Surrogate-model predictions

{"compound": "film of CaTiO3(001) on CsBr(110)", "method": "ML-r2SCAN+rVV10", "work of separation [J/m2]": 0.4}
{"compound": "film of Ti3AlC(110) on BP(110)", "method": "ML-r2SCAN+rVV10", "remark": "this method failed a lab check: work of separation", "work of separation [J/m2]": 3.3}